The (100) surface plane of AlFe$_{2}$Zr [Fm-3m] was studied in ML-r2SCAN, where its H$_{2}$O adsorption energy (r2SCAN) equals -0.82 eV.
Within ML-RPBE, the (31-1) surface plane of Ag$_{4}$Ni$_{3}$Zn [C2/m] is found to have an energy of adsorption of OH (GGA-RPBE) of 0.15 eV.
The (20-1) surface plane of Ag$_{2}$GeO$_{2}$Te$_{2}$Zn [C2] was studied in ML-RPBE, where its RPBE ΔE$_{ads}$(*H) equals 0.18 eV.
The (010) surface plane of B$_{4}$NScTi$_{4}$Zn [Pmmm] was studied in an ML model of the study of adsorption in HSE06+D4 (starting from r2SCAN's structures), where its CO adsorption energy (HSE06+D4) equals -3.34 eV.
Within ML-r2SCAN, the (10-14) surface plane of C$_{2}$NbSc [R-3m] is found to have a CO adsorption energy (r2SCAN) of -1.46 eV.
The (100) surface of Ga4BN3 [Pm-3m] was studied in an ML model of the study of adsorption in HSE06+D4 (starting from r2SCAN's structures), where its HSE06-D4 E$_{ad}$ of H equals -0.68 eV.
The (100) surface plane of Co$_{2}$FeSc [Pnnm] was studied in ML-r2SCAN, where its H$_{2}$O adsorption energy (r2SCAN) equals -0.89 eV.
The (111) surface plane of palladium dioxide [Pa-3] was studied in ML-RPBE, where its energy of adsorption of CO (GGA-RPBE) equals -1.06 eV.
Within an ML model of the study of adsorption in HSE06+D4 (starting from r2SCAN+rVV10's structures), the (201) surface plane of AlNb$_{6}$V [Cmmm] is found to have a CO adsorption energy (HSE06+D4) of -3.10 eV.
The (101) surface plane of Ge$_{4}$HfNi$_{2}$Zr [P4mm] was studied in ML-RPBE, where its RPBE ΔE$_{ads}$(*H) equals -0.38 eV.
The (10-10) surface plane of Al$_{3}$Ca [P6$_{3}$/mmc] was studied in ML-RPBE, where its RPBE ΔE$_{ads}$(*O) equals -1.73 eV.
The (100) surface plane of Ac$_{3}$AlTe$_{6}$ [Cmc2$_{1}$] was studied in ML-RPBE, where its RPBE ΔE$_{ads}$(*H) equals 0.85 eV.
Within ML-RPBE, the (100) surface plane of Au$_{2}$RuTi [P4/mmm] is found to have a RPBE ΔE$_{ads}$(*H) of -0.27 eV.
Within ML-r2SCAN, the (010) surface of BaMg12Mn4Sb3Pt12 [Pnma] is found to have an oxygen adsorption energy calculated with the r²SCAN functional of -0.69 eV.
Within an ML model of the study of adsorption in HSE06 (starting from r2SCAN's structures), the (112) surface plane of N$_{2}$RhSn [Imm2] is found to have a Cl adsorption energy (HSE06) of -1.00 eV.
Within an ML model of the study of adsorption in HSE06 (starting from r2SCAN's structures), the (10-11) surface plane of AcCo$_{5}$ [P6/mmm] is found to have a H adsorption energy (HSE06) of -0.75 eV.
The (312) surface plane of MgNiSb [Pnma] was studied in ML-RPBE, where its energy of adsorption of CO (GGA-RPBE) equals -1.39 eV.
The (110) surface plane of Al$_{2}$Co$_{24}$Sc$_{9}$Si$_{21}$ [Pm-3m] was studied in ML-RPBE, where its energy of adsorption of CO (GGA-RPBE) equals -2.06 eV.
Within ML-RPBE, the (10-10) surface plane of CaLa$_{2}$S [P6$_{3}$/mmc] is found to have a RPBE ΔE$_{ads}$(*H) of -0.84 eV.
The (110) surface plane of AlCZr$_{3}$ [Cmcm] was studied in ML-RPBE, where its RPBE ΔE$_{ads}$(*H) equals -0.88 eV.
The (110) surface of Sr2Ir3O9 [I23] was studied in ML-RPBE, where its RPBE ΔE$_{ads}$(*O) equals 1.13 eV.
The (001) surface of Ca2Mg [I4/mmm] was studied in ML-RPBE, where its RPBE ΔE$_{ads}$(*H) equals -0.45 eV.
The (10-2) surface of Fe4Co10Cu21Te18 [C2/m] was studied in ML-r2SCAN, where its fluorine adsorption energy calculated with the r²SCAN functional equals -0.54 eV.
Within an ML model of the study of adsorption in HSE06 (starting from r2SCAN's structures), the (11-21) surface of Ca3Mg6Si5 [P63/m] is found to have a H adsorption energy (HSE06) of -0.82 eV.